Compound, Method, Remark, Mass density [g/cm^3]
amorphous Ge29Sb17Se24Te30, ML-r2SCAN+rVV10, a learned potential made the glass, 5.3
amorphous Al79Hf21 oxide, ML-r2SCAN+rVV10, a learned potential made the glass, 4.9
"a-Al–Hf–O–N (36.9 at.% Al, 7 at.% Hf, 29.1 at.% O and 26.9 at.% N)", ML-r2SCAN+rVV10, a learned potential made the glass, 4.5
amorphous Hf79W21 oxide, ML-r2SCAN+rVV10, a learned potential made the glass, 8.4